Estimates, from a fitted model

# ML-estimated C_33 [GPa]; ML-estimated volume per atom [Å³ per atom]
CuIF (P4/nmm, No. 129) = 47.3 20.8
F2 = 11.0 15.15
NdSnPt5 (P63/mmc, No. 194) = 279 17.85
B2SiTi5 = 258 13.47
V0.97Zr0.03B1.97 = 478 7.94
Si2.94C0.06N4 = 501 10.76
Ca0.006Mg0.01Mn0.98Pb0.004CO3 (R-3c, No. 167) = 129 10.38
V3In8AgTe8S12 = 42.4 27.3
TbRhGa3Ge = 178 17.77
Sr3Co2S6 = 98 22.7
EuAl7Au3 = 172 18.19
Ca2Br3F5 = 64 19.88
Nd3ZrOs2 = 115 24.9
CoB2 = 500 7.46
Ag3Ge = 128 16.89
P3121 VGaO4 = 103 13.74
ScPSe4 = 39.7 25.1
Re0.5I0.5 = 54 26.3
ordered Ba0.5Ca1.5TiO4 = 188 14.01
SrB3 (P63/mmc, No. 194) = 270 12.88
Mg0.99Mn0.01O2H2 = 48.8 8.19
La4GaAgS8 = 92 23.5